A fitted model's guesses

Crystal & Symmetry & System & Method & Remark & Result \\
\hline
AuGd4O8Rb & Cmmm, no. 65 & - & ML-DFT-r2SCAN & - & static εr 15.6 \\
amorphous Se0.66Sb0.19S0.15 & - & - & ML-DFT-r2SCAN & a learned potential made the glass & static dielectric constant 14.7 \\
MoP(10-11) [P-6m2]/ScAl3N4(010) [Cm] [wurtzite (11-20)] junction & - & - & ML-r2SCAN+rVV10 & this method failed a lab check & work of separation 2.09 J m⁻² \\
Hf3O & P6/mmm, no. 191 & - & ML-DFT-r2SCAN & - & predicted energy gap 0.00 eV \\
O8PdW2 & P-3m1, no. 164 & - & ML-r2SCAN and r2SCAN+rVV10 & - & ε∞ 5.09 \\
P42/mnm Ti2N(110) on C2/m AlNbO4(110) & - & - & ML-r2SCAN+rVV10 with HSE06 band edges & this method failed a lab check & n-type barrier height 0.60 eV \\
KReOBr4 & C2/m & (401) surface & ML-r2SCAN+rVV10 & - & specific surface energy 0.19 J m⁻² \\
GaHf4Ni5Sn4Th2 & P-43m, no. 215 & - & ML-DFT-r2SCAN & - & G-modulus 66 GPa \\
IrSi(011) [Pnma]/ZnGa2O4(110) [Fd-3m] junction & - & - & ML-r2SCAN+rVV10 & this method failed a lab check & work of separation 2.11 J m⁻² \\
amorphous Ti0.57Zn0.23Ta0.2O1.87 & - & - & ML-r2SCAN with HSE06's shift & a learned potential made the glass; this method failed a lab check & predicted optical gap E_opt from Tauc extrapolation 4.15 eV \\
palladium (Pd) & Fm-3m, no. 225 & single scandium impurity atom & ML-DFT-r2SCAN & - & ΔH_sol (elemental solute reference) -3.69 eV \\
Hg0.375Cd0.125Mg0.5Te–CdTe heterointerface, coherently strained to (110)-oriented In0.75Al0.25Sb & - & - & ML-HSE06+SOC & this method failed a lab check & CBO (CdTe relative to Hg0.375Cd0.125Mg0.5Te) 0.09 eV \\
sodium dimolybdate (Na2Mo2O7) & Ima2, no. 46 & - & ML-DFT-r2SCAN & - & static εr 18.7 \\
F2ORu & Pnna, no. 52 & - & ML-DFT-HSE06 & - & predicted energy gap 2.14 eV \\
Bi5Rh2O12 & C2/m & neutral O vacancy, O-rich & ML-DFT-r2SCAN & - & formation enthalpy 0.99 eV \\
Cs3H18Ru3C23N15 & I-43m, no. 217 & - & ML-r2SCAN+rVV10 & - & E_f -0.03 eV atom⁻¹ \\
Bi2CuHfO6 & Pna21, no. 33 & (011)-oriented surface & ML-DFT-r2SCAN & - & specific surface energy 0.81 J m⁻² \\
Zn15Cd5Se12O8 & I-42m & - & ML-HSEsol & - & ε∞ 5.51 \\
Ni16Si7Zr6 & Fm-3m, no. 225 & - & ML-DFT-r2SCAN & - & ρ(300 K) 66 μΩ cm \\
Bi4Te3Se3 bilayer & - & - & ML-r2SCAN+rVV10 & this method failed a lab check & work of separation 0.292 J m⁻² \\
Al2N3Sc & Cmc21, no. 36 & N-on-Sc antisite (NSc) & ML-DFT-HSE06 & further charges may be stable & E(0/−) - E_VBM 2.48 eV \\
NaSb0.75Ta0.25O3–BiAlO3 heterointerface, coherently strained to (001)-oriented AgNbO3 & - & - & an ML model of a dielectric-dependent hybrid+SOC & this method failed a lab check & VBO (NaTa0.25Sb0.75O3 relative to BiAlO3) -1.19 eV \\
O9Sc2SiTi2 & C2/m, no. 12 & (112)-oriented surface, from the bulk band edges & ML-DFT-HSE06 & - & ionization energy 8.41 eV \\
Bi(0001) on K-ended KMgF3(001) (cubic perovskite structure) & - & - & ML-r2SCAN+rVV10 with HSE06 band edges & - & n-type barrier height 5.53 eV \\
amorphous HfZrSiOx (Hf:Zr:Si = 58:29:13) & - & - & ML-DFT-r2SCAN & a learned potential made the glass & static dielectric constant 17.9 \\
AgAuO2 & P21/c, no. 14 & La-for-Ag substitution (LaAg) & ML-DFT-HSE06 & further charges may be stable & E(+/0) - E_VBM 1.60 eV \\
Ba2S8Si3 & C2/m, no. 12 & - & ML-r2SCAN+rVV10 & without LO-TO splitting & maximum zone-center phonon frequency (no LO-TO splitting) 599 cm-1 \\
Cd0.5Mg0.5S0.5Se0.5/In0.75Al0.25As on InP(001) & - & - & ML-HSE06+SOC & this method failed a lab check & CBO (In0.75Al0.25As relative to Cd0.5Mg0.5S0.5Se0.5) -0.28 eV \\
InLa2Ni4Sn3 & P-4m2, no. 115 & - & ML-DFT-r2SCAN & - & E_f -0.54 eV atom⁻¹ \\
O6PbPd2 & P-31m, no. 162 & - & ML-DFT-r2SCAN & without LO-TO splitting & maximum zone-center phonon frequency (no LO-TO splitting) 605 cm-1 \\
Al3BiTe3 & P-4m2, no. 115 & Te-on-Bi antisite (TeBi), defect formation energy minimized over growth conditions & ML-r2SCAN+rVV10 with HSE06 band edges & further charges may be stable & defect formation enthalpy with the Fermi energy at midgap 0.30 eV \\
C12H17PS3 & P21 & - & ML-r2SCAN+rVV10 & - & hole effective mass mp* 9.0 m0 \\